Approximate values from a learned model for known or invented materials:

orthorhombic Ca3Pd4Sr3 (Amm2, No. 38) / ML-r²SCAN / bulk modulus under hydrostatic loading: 38 GPa
Lu3NbO7 (P-1) / ML-r²SCAN / elastic tensor component C33: 294 GPa
monoclinic Ni2Pt8Sb (C2/m, No. 12) / ML-r²SCAN / lowest principal unscreened plasma frequency: 2.99 eV
triclinic CaCoCrO12Te3 (P-1, No. 2) / ML-r²SCAN+U / energy change from FM to the most stable non-FM ordering: -5 meV per magnetic atom